Throughout this document, values are a machine-learned model's estimates of what the named functional would produce, not calculations or measurements. Some random noise has been added.

The surrogate HSE value of the complex binding energy (energy released on pairing) for neutral pair from neutral constituents for silicon-site vanadium next to silicon-site chromium in zinc blende SiGe (F4̄3m, ordered alloy structure) is 1.33 eV.
For a system consisting of the Na(110)/BaO(001) (rock salt type) junction incorporating 7.4e14 C atoms per square centimetre (remark: not checked against measurements), the surrogate r²SCAN relaxed film-substrate work of separation is 0.1 J/m².
If you need the binding energy (positive if they attract) (between neutral defects) for a W-on-Ga substitution neighboring a H-on-Sb substitution (WGa–HSb) in GaSb-I, surrogate HSE gives about 1.6 eV.
Result for the defect in α-Ge made by adding interstitial Li to a single Ga2V defect (remark: all defects neutral), surrogate HSE level, interstitial trapping energy: 1.2 eV.
The entry for an interface between CaGe and Si(110) containing Sn occupying one Si site (remark: an idealized interface) records the surrogate r²SCAN segregation energy (best interface site versus semiconductor bulk, negative values favour pile-up) as about -0.9 eV.
What does surrogate HSE give for the E_b (neutral pair from neutral constituents, positive = bound) of F(i)-Ru(i) in zinc blende SiGe (atomically ordered alloy)? 0.74 eV.
Here the relaxed work of separation for the RuAl(110)-on-B-terminated ZrB2(0001) (aluminium diboride type) interface carrying 7.3 Ti atoms per square nanometre (remark: not checked against measurements) is given by surrogate r²SCAN as 3.89 J/m².
Question: For the W_i defect at an interface site in the Ir/Si(100) stack (remark: an idealized interface), what is the segregation energy (energy change on moving the dopant from inside the semiconductor to its most stable interface site) in surrogate r²SCAN? Answer: -2.41 eV.
The surrogate r²SCAN+rVV10 functional places the work of separation (relaxed, with the impurity staying on whichever surface gives the lower energy) for Os(0001) on Ni2Si(210) (Co2Si type) with a sheet density of 8.9e14 S atoms per cm² where the two meet (remark: this method has passed no lab check, and failed one on pairs that react) at 0.88 J/m².
